- AlMgLa₃O₇ in P6₃: ML-DFT (r2SCAN) electronic permittivity by r2SCAN 3.91